Values estimated by a neural network for possibly hypothetical materials (not calculations):

formula	symmetry	case	functional	remark	result
hexagonal WSe2(0001)/α-SnWO4(010)	-	-	ML-r²SCAN+rVV10	this method failed a lab check	work of separation W_sep 0.24 J/m2
L12 NbIr3(110)/L-Mg2NF(100)	-	-	ML-r²SCAN+rVV10	this method failed a lab check	work of separation W_sep 2.13 J/m2
Ca4Ta3Nb3Ag3Ir15	No. 150	-	ML-r2SCAN	-	shear modulus μ 79 GPa
LiNbO3	No. 161	F substitutional on O	ML-r²SCAN with HSE06 band edges	further charges may be stable	charge-state transition level (+1/0) referenced to the VBM 4.33 eV
amorphous GaGeSiSeS (atomic ratio Ga:Ge:Si:Se:S = 33:24:11:15:17)	-	-	ML-r²SCAN+D3	a learned potential made the glass	predicted E_gap (excl. tail states) 1.63 eV
NiGe–ZnTe(110) interface	-	-	ML-r2SCAN	-	interfacial energy γ 1.23 J/m2
amorphous GaSiS (atomic ratio Ga:Si:S = 11:14:75)	-	-	an ML model of a learned potential	-	density (d) 2.06 g/cm^3
ZrAg2	No. 63	single Ag ↔ Zr site swap, charge: 0	ML-r2SCAN	-	energy cost of swapping two nearby atoms 1.35 eV
KBeAlAs2	I-4m2	-	ML-r2SCAN	-	average lattice thermal conductivity κL at 300 K without isotope scattering (Boltzmann transport equation, r2SCAN) 4.5 W/mK
amorphous Ge18.7Y11.3Mg8.9O56.8N4.3	-	-	an ML model of a learned potential	-	density (d) 4.20 g/cm^3
monoclinic Ga4GeO8(001) on orthorhombic CaH2(100)	-	-	ML-r²SCAN+rVV10 with HSE06 band edges	-	band offset VBM(Ga4GeO8) − VBM(CaH2) -1.83 eV
amorphous GeSeS (atomic ratio Ge:Se:S = 14:22:64)	-	-	ML-r2SCAN	a learned potential made the glass	εs 5.64
MoCo2Zn	No. 225	-	ML-r2SCAN	-	bulk modulus 210 GPa
CaAg–AlGaN2(0001) interface	-	-	ML-r²SCAN with HSE06 band edges	this method failed a lab check	n-type Schottky barrier height 1.45 eV
BaNbCuGa2	No. 119	-	ML-r2SCAN	-	plasma energy ħω_p 2.50 eV
Na2Si2S5	No. 5	-	ML-r2SCAN	-	bulk modulus 21.5 GPa